Estimates, from a fitted model

# ML-estimated average atomic volume [Å³/atom]; ML-estimated thermal conductivity [W/m·K]; ML-estimated Debye temperature [kelvin]; ML-estimated melting point [K]
TmSbRh is 20.4 10.5 249 1829
SrCaSeF (P4/nmm, tetragonal) is 22.7 8.9 299 1642
GdSi2Pd is 17.78 19.3 345 1732
RbAu4P2 (I4/mcm, tetragonal) is 22.8 9.1 138 926
Er2Be3Br8 is 27.8 1.58 158 860
InCu2P2S7 is 20.8 1.08 252 963
CaY2CSO5 is 14.79 2.27 377 1640
B2Na9Nd3S12 is 22.1 1.06 283 1191